Estimates, from a fitted model

Columns: ML-estimated Poissons ratio; ML-estimated Debye temperature [K]; ML-estimated heat of formation [eV/atom]
Lu₀.₅Sm₀.₅ is 0.27 166 -0.07
Rb2TiO3 is 0.31 282 -2.65
GeSe₃S₄ is 0.26 172 -0.12
HfZr₄C₄N is 0.19 636 -1.28
Sn₀.₉₅Si₀.₀₅ is 0.32 203 -0.01
Mg₂.₉₈Y₀.₀₂As₂ is 0.28 325 -0.76
GaGe₂Mn is 0.23 358 -0.13
LaCo₀.₆Fe₀.₄O₃ is 0.31 418 -2.70
Rb₃Ti₂F₁₁ is 0.28 261 -3.48
Ba0.92Ni4O8.5Sn3.5 is 0.28 320 -1.53
Ru2Si2Yb is 0.28 313 -0.82
GaBF₁₀C₂ is 0.24 238 -2.32
Sr8Ga11.9Si27Ge7.1 is 0.26 345 -0.26
GdLu2NbO7 (Cmcm) is 0.27 425 -3.61
TbCu2B2C is 0.31 414 -0.36
SrSm2In4H2O11 is 0.31 381 -2.38
Cs₉Zn₂Br₁₃ is 0.28 118 -1.90
ZnTiPd₂Sb₂ is 0.33 260 -0.60
YSiAsRu2 is 0.28 348 -0.88
Ba₅Ga₂Nb₄Si₃O₂₄ is 0.29 414 -3.07
LaLu₂NbS₇ is 0.27 284 -1.94
Li₃SmO₇ is 0.27 461 -1.88
CsRb₃AgCl₅ is 0.32 157 -1.93
BaMg₃Co₃O₇ is 0.29 449 -2.29
SrSm₂Fe₂O₇ (I4/mmm) is 0.29 450 -2.90
Yb2Se2O7 is 0.25 347 -2.32
ErFe₀.₉₄Cr₀.₀₆O₃ (Pm3̄m) is 0.30 476 -2.89
EuI₃ is 0.28 116 -1.50
La₃Fe₅O₁₂ is 0.31 460 -2.56
RbHgCl₃ is 0.33 162 -1.41
SnTaNi₂Sb₂ (F4̄3m) is 0.28 289 -0.31
NbC₀.₇₃₉₅N₀.₁₃₀₅ is 0.24 631 -0.76